Surrogate-model predictions

monoclinic HfO2 (P21/c), interstitial In diffusion, +3 charge state / ML-HSE / migration barrier 2.37 eV